Surrogate-model predictions for materials that may not exist:

CuZrGe2(110) slab (P4/nmm) | ML-r2SCAN meta-GGA | work function 4.28 eV